Estimates from a network trained on simulations for possibly hypothetical materials (not calculations):

When Al(001) on top of ZrSiO4(100) (zircon structure) is calculated with ML-r2SCAN+rVV10 with HSE06 band edges, the Ec − EF at the interface is 1.48 eV.

We ran ML-RPBE on the (021) Au4PdSn surface (space group Cmcm) and found that its energy of adsorption of OOH (GGA-RPBE) is 4.12 eV.

When TiZr2Sc (space group I-4) is calculated with ML-DFT-r2SCAN, the Drude plasma energy ħΩ_p is 2.18 eV.

We ran ML-r2SCAN+rVV10 on ordered SbTe0.5S2.5 (space group Pmmn) and found that its conduction-band effective mass is 0.30 m₀.

We ran ML-r2SCAN with HSE06's shift on Si17.9La16.4B2.2O63.6 glass (remark: a learned potential made the glass; this method failed a lab check) and found that its estimated Tauc gap is 6.32 eV.

We ran ML-DFT-HSE06 on hydrogen at an interstitial site in double perovskite calcium magnesium tungstate (remark: further charges may be stable) and found that its charge-state transition level (+/0) referenced to the VBM is 4.02 eV.

We ran ML-r2SCAN+rVV10 on SrPb2HgTe2O12 (space group R3) and found that its shear modulus μ is 39.1 GPa.

When lithium thiogallate (LiGaS2) (space group P-4m2) is calculated with ML-r2SCAN+rVV10, the hole eff. mass is 0.99 m₀.

We ran ML-r2SCAN+rVV10 on NiAs-type RhTe(10-10) deposited on rhombohedral AlF3(0001), coincidence cell 3 (remark: this method failed a lab check) and found that its ideal work of separation is 0.34 J/m2.

We ran ML-r2SCAN+rVV10 on hexagonal MgTe(11-20) deposited on cubic SrTiO3(100) (remark: this method failed a lab check) and found that its ideal work of separation is 0.80 J/m2.

When In15Bi4Sb (space group P4/mmm) is calculated with ML-r2SCAN+rVV10, the Drude plasma energy ħΩ_p is 6.92 eV.

We ran ML-r2SCAN+rVV10 with HSE06 band edges on the CuZn(110)/1L PtTe2 contact (remark: this method failed a lab check) and found that its Ec − EF at the interface is 0.75 eV.

When orthorhombic BeSiN2(100) on cubic PbSe(110) is calculated with ML-r2SCAN+rVV10 with HSE06 band edges, the valence band lineup (BeSiN2 measured from PbSe) is -2.16 eV.

We ran ML-r2SCAN+rVV10 on P42/nmc HfO2(101) on P4/nmm LaOF(101), fit 2 (remark: this method failed a lab check) and found that its ideal work of separation is 1.78 J/m2.

When a neutral oxygen monovacancy in PdSe2O7 (space group P21/c) (O-rich limit) is calculated with ML-DFT-r2SCAN, the E_f is 0.98 eV.

We ran ML-DFT-r2SCAN on IrZn3 (space group P63/mmc) and found that its Drude plasma energy ħΩ_p is 5.79 eV.

When Si19.2Al13.1La8.6O35.5N23.6 glass is calculated with ML-DFT-r2SCAN (remark: a learned potential made the glass), the energy of formation per atom is -2.38 eV per atom.

We ran ML-DFT-r2SCAN on BaW4O12 (space group P6/mmm) and found that its enthalpy of formation is -2.44 eV per atom.

We ran ML-DFT-HSE06 on the (101) surface of Mn2CrTaO6 (space group P21/c) (from the bulk band edges) and found that its ionization potential is 6.21 eV.

When Cs7Zn12InSe16 (space group P1) is calculated with ML-DFT-r2SCAN, the shear modulus μ is 13.3 GPa.

We ran ML-DFT-HSE06 on Y24Al7TcO48 (space group P1) and found that its electronic contribution to the dielectric constant is 3.61.

We ran ML-DFT-r2SCAN on CuGa2SeS3 (space group P1) and found that its shear modulus μ is 20.7 GPa.

When Al(001) on top of Pt2Si(101) (ThH2 structure) is calculated with ML-r2SCAN+rVV10 (remark: this method failed a lab check), the ideal work of separation is 2.89 J/m2.

When the (103) Sr9Ca3Sb2As6S24 surface (space group P21) (from the bulk band edges) is calculated with ML-r2SCAN+rVV10, the ionization potential is 5.00 eV.

We ran ML-r2SCAN+rVV10 with HSE06 band edges on orthorhombic YAlO3(110) on tetragonal NaMgAs(001) and found that its valence band lineup (YAlO3 measured from NaMgAs) is -3.70 eV.

We ran ML-r2SCAN+U on LiBaPuO5 (space group C2/c) and found that its conduction-band effective mass is 6.0 m₀.

We ran ML-r2SCAN+rVV10 on fcc Au(111) deposited on antiperovskite Ti3AlC(100) (remark: this method failed a lab check) and found that its ideal work of separation is 3.15 J/m2.

We ran ML-DFT-r2SCAN on ScRuSn (space group P-3m1) and found that its ħω_p (r²SCAN) is 2.88 eV.

When rhombohedral Bi2Te2Se(0001) deposited on tetragonal MnF2(100) is calculated with ML-r2SCAN+rVV10 (remark: this method failed a lab check), the ideal work of separation is 0.22 J/m2.

When barium chloroarsenate apatite is calculated with ML-DFT-r2SCAN (remark: without LO-TO splitting), the top zone-centre optical mode is 856 1/cm.

When Nb26.5Sc9.3O32.1N32.1 glass is calculated with ML-r2SCAN+rVV10 (remark: a learned potential made the glass), the ΔE_form is -2.20 eV per atom.

When the In0.125Al0.875As0.25Sb0.75/In0.75Ga0.25As0.625Sb0.375 interface, (001) orientation, at the in-plane lattice constant of In0.25Al0.75As is calculated with ML-HSE06 with spin–orbit coupling (remark: this method failed a lab check), the valence band lineup (In0.125Al0.875As0.25Sb0.75 measured from In0.75Ga0.25As0.625Sb0.375) is -0.21 eV.